# Values estimated by a neural network for materials that may not exist

Calculations on cubic Ge2Fe2O7 in Fd-3m with ML-HSE06 hybrid DFT yield a clamped-ion dielectric permittivity ε(∞) of 4.87.
With ML-r2SCAN meta-GGA, we obtain for V13In3 in P4/m a modulus of rigidity (G) of 64 GPa.
With ML-r²SCAN+rVV10 with HSE06 band edges, we obtain for a hexagonal Na3Sb(10-10)/cubic Si(100) stack a valence band offset (Na3Sb relative to Si) of -0.09 eV.
With ML-r2SCAN meta-GGA, we obtain for tetragonal Ce2InBi8RhPb2 in P4/mmm a K_0 of 52 GPa.
With ML-r2SCAN meta-GGA, we obtain for MgSnO2F2 in Pmma an effective mass of a hole (m*_h) of 2.16 mₑ.
Calculations on tetragonal Ba2Pt3AuSb4 in P-4m2 with ML-r²SCAN+rVV10 yield an estimated band-gap energy of 0.00 eV.
With ML-r2SCAN meta-GGA, we obtain for YZr6ScC4N4 in Cmc21 a K_0 of 229 GPa.
Calculations on the CaTiO3/SrZrO3 heterojunction, strained to PrScO3 (001) with an ML model of a dielectric-dependent hybrid + spin-orbit coupling (remark: this method failed a lab check) yield a conduction band offset (SrZrO3 relative to CaTiO3) of 1.60 eV.